# ML estimates for materials that may not exist (not first-principles results)

crystal, space group, method, result
tetragonal PtCuAl₄, I4₁/amd, ML-r2SCAN meta-GGA, rms Fermi velocity ⟨v_F²⟩^(1/2) 10 ×10⁵ m/s
orthorhombic YPtGe₂, Cmcm, ML-r2SCAN meta-GGA, estimated band gap with SOC 0.0 eV
triclinic ordered KSi₀.₅Ge₀.₅S, P1̄, ML-r²SCAN shifted to the HSE06 gap, optical birefringence at 589 nm 0.7
tetragonal C₅H₄CuO₄, P4₁2₁2, ML-r²SCAN+U and HSE06, largest ωLO among the polar modes 3234 cm^-1